Surrogate-model predictions

At the estimated r²SCAN+rVV10 level, an oP10-CrB4(001)/rhombohedral SrSn2As2(0001) junction shows a work of separation of 1.21 J/m².
According to estimated r²SCAN+rVV10, a tetragonal Ti5Si4(101)/tetragonal Sr4As2O(001) junction (remark: this method failed a lab check: work of separation) has a work of separation of 1.24 J/m².
According to estimated r²SCAN+rVV10, Pm-3m SrHg(110) on P-421c Pd4S(100) has a work of separation of 2.7 J/m².
According to estimated r²SCAN+rVV10, R-3m RbPrSe2(10-14) on Pnma SrSnO3(010) has a work of separation of 1.15 J/m².
At the estimated r²SCAN+rVV10 level, a cubic LuRh2(100)/tetragonal ZrSiS(001) junction shows a work of separation of 1.94 J/m².
At the estimated r²SCAN+rVV10 level, a tetragonal TiGa3(112)/tetragonal Nb5Si3(100) junction shows a work of separation of 3.93 J/m².
At the estimated r²SCAN+rVV10 level, a 1T-PtTe2(0001)/hexagonal TaSi2(0001) junction shows a work of separation of 1.23 J/m².
At the estimated r²SCAN+rVV10 level, the Ga(010)/Ta2B(101) interface (remark: this method has passed no lab check, and failed one on pairs that react) shows a work of separation of 3.77 J/m².
According to estimated r²SCAN+rVV10, a tetragonal Zr2Si(001)/bcc V(100) junction has a work of separation of 4.64 J/m².
At the estimated r²SCAN+rVV10 level, Pm-3m CuAu3(100) on P-4m2 InGaSb2(001) [zincblende (100)] (remark: this method failed a lab check: work of separation) shows a work of separation of 1.68 J/m².
According to estimated r²SCAN+rVV10, a cubic SrF2(111)/cubic BeS(111)B junction has a work of separation of 0.89 J/m².
At the estimated r²SCAN+rVV10 level, a cubic Mo3Si(100)/fcc Pt(111) junction shows a work of separation of 4.85 J/m².
According to estimated r²SCAN+rVV10, a tetragonal CuMnAs(100)/tetragonal Sn(110) junction has a work of separation of 1.56 J/m².
According to estimated r²SCAN+rVV10, I4/mcm Zr2Si(211) on Fm-3m VN(100) has a work of separation of 2.81 J/m².
According to estimated r²SCAN+rVV10, Pm-3m TmTl(110) on R-3m GeSb2Te4(0001) (remark: this method failed a lab check: work of separation) has a work of separation of 1.23 J/m².
At the estimated r²SCAN+rVV10 level, a hexagonal PdTe(0001)/rhombohedral RbSmSe2(0001) junction (remark: this method failed a lab check: work of separation) shows a work of separation of 0.48 J/m².